ML-r2SCAN gives TaRuGe (Ima2) a free-carrier plasma frequency of 2.09 eV.